Surrogate-model predictions for possibly hypothetical materials (not simulated directly):

According to ML-r²SCAN+rVV10, non-crystalline Te-Ga-S (16 at.% Ga and 13 at.% S, balance Te) (remark: a learned potential made the glass) has a formation energy E_f of -0.12 eV/atom.
At the ML-HSE level, a vanadium-on-Sc antisite in ScVO4 (I4_1/amd) (remark: further charges may be stable) shows an E(-1/0) - E_VBM of 3.69 eV.
At the ML-r²SCAN level, a (110)-oriented SrDyAlO4 surface (I4mm) (remark: 4f levels left out) shows an IP of 5.94 eV.
At the ML-r²SCAN, quasi-harmonic to first order level, SrPt5Si3 (Cmcm) shows a r²SCAN orientation-averaged coefficient of linear thermal expansion at 300 K of 9.7 ×10⁻⁶ K⁻¹.
At the ML-RPBE level, the (100) surface of Cd3Sb2O6 (P-1) shows a ΔE_ads(OH) at the RPBE level of 1.43 eV.
According to ML-r²SCAN+rVV10, Sr3ZrSe5 (C2/c) has a G of 25.8 GPa.
According to ML-r²SCAN+rVV10, a (001)-oriented SrLa2PtO6 surface (P2_1/c) has a surface energy per unit area of 1.40 J/m^2.
At the ML model of a dielectric-dependent hybrid + spin-orbit coupling level, the Ba0.5Pb0.5Hf0.25Sn0.75O3/calcium stannate interface, pseudomorphic on Ba0.5Ca0.5TiO3(001) (remark: this method failed a lab check) shows a valence band offset (Ba0.5Pb0.5Hf0.25Sn0.75O3 relative to CaSnO3) of 1.02 eV.
At the ML-r²SCAN level, SbZn2NbO6 (P-1) shows a hole effective mass of 2.34 mₑ.
According to ML-r²SCAN, Na4Sb4Te4Se3S (R3m) has a K0 of 30.7 GPa.
At the ML-GGA-PBEsol level, Sc5In5S8 (Pmmn) shows a formation energy per atom of -1.38 eV/atom.
According to ML-PBEsol+U, HgSnF6 (R-3) has a high-frequency dielectric constant of 2.60.